{"compound": "monoclinic Na₄P₄O₈Se₄H₄·2H₂O", "space_group": "C2/c", "method": "ML-r2SCAN", "E_form [eV/atom]": -1.41}
{"compound": "rhombohedral cesium potassium oxide (CsKO)", "space_group": "R-3m", "method": "ML-vdW-DF3-opt2", "E_form [eV/atom]": -1.12}
{"compound": "orthorhombic ZnFeIn intermetallic", "space_group": "Imma", "method": "ML-r2SCAN", "E_form [eV/atom]": 0.08}
{"compound": "CoPdRhS4", "space_group": "Amm2", "method": "ML-r2SCAN", "E_form [eV/atom]": -0.48}
{"compound": "hexagonal lanthanum gallium antimonide (La₁₀Ga₃Sb₃)", "space_group": "P-62m", "method": "ML-r2SCAN", "E_form [eV/atom]": -0.83}
{"compound": "hexagonal Eu₄Zn₂Cd₂TeMo", "space_group": "P-62m", "method": "ML-r2SCAN+rVV10", "E_form [eV/atom]": -0.46}
{"compound": "IrCoRu2", "space_group": "I23", "method": "ML-r2SCAN", "E_form [eV/atom]": 0.09}
{"compound": "monoclinic Al₂Cr(BO₃)₃", "space_group": "C2/c", "method": "ML-HSE06", "E_form [eV/atom]": -2.71}